# Approximate values from a learned model for materials that may not exist

an ML model of a learned potential gives amorphous Ga–Ge–Si–Te–Se (3 at.% Ga, 61 at.% Ge, 5 at.% Si, 10 at.% Te and 21 at.% Se) a mass density (ρ) of 4.78 g/cc.
an ML model of a learned potential predicts that amorphous Ga–Si–As–Sb–Se (45 at.% Ga, 14 at.% Si, 18 at.% As, 15 at.% Sb and 8 at.% Se) has a mass density (ρ) of 4.84 g/cc.
an ML model of a learned potential gives amorphous Al54Si24La13Ta9 oxide a mass density (ρ) of 3.80 g/cc.
an ML model of a learned potential gives amorphous AlGeScOx (Al:Ge:Sc = 44:34:22) a mass density (ρ) of 3.45 g/cc.
an ML model of a learned potential predicts that amorphous SiAlLaOx (Si:Al:La = 87:8:5) has a mass density (ρ) of 2.40 g/cc.
an ML model of a learned potential gives amorphous Ga–Si–As–S (25 at.% Ga, 12 at.% Si, 16 at.% As and 47 at.% S) a mass density (ρ) of 3.11 g/cc.
an ML model of a learned potential predicts that amorphous Si58Sc30Y12 oxide has a mass density (ρ) of 3.01 g/cc.
an ML model of a learned potential predicts that amorphous Al62Si21Sc17 oxide has a mass density (ρ) of 2.90 g/cc.
an ML model of a learned potential gives amorphous ScSiTiTaOx (Sc:Si:Ti:Ta = 41:28:26:5) a mass density (ρ) of 3.70 g/cc.
an ML model of a learned potential predicts that amorphous Si-Sc-Ti-O-N (cation ratio Si:Sc:Ti = 70:19:11, N/(N+O) = 0.38) has a mass density (ρ) of 2.94 g/cc.
an ML model of a learned potential predicts that amorphous As46Ge11Te43 has a mass density (ρ) of 5.13 g/cc.
an ML model of a learned potential gives amorphous Ge–As–Te–Se (4 at.% Ge, 16 at.% As, 54 at.% Te and 26 at.% Se) a mass density (ρ) of 5.14 g/cc.